| compound | space group | system | functional | remark | result |
|---|---|---|---|---|---|
| Sr3Sn2O7(100)/Ca4P2O(001) junction | - | - | ML-r2SCAN+rVV10 | this method failed a lab check | separation work 1.08 J/m2 |
| amorphous Y66Nb18Mg8Hf8 | - | - | ML-r2SCAN | a learned potential made the glass; the modulus is about 15% above a fully relaxed glass's | Young's modulus E 43.0 GPa |
| La6Zr3O5S9 | No. 12 | - | ML-r2SCAN | - | formation energy per atom -2.86 eV per atom |
| Zn2SeS | No. 115 | As substituting for S (As_S) | an ML model of the study of a defect (r2SCAN, against HSE06's band edges, with one trapped carrier's self-interaction removed) | further charges may be stable | energy of formation of the defect with the Fermi energy at the gap centre, in the growth limit that favours it 0.52 eV |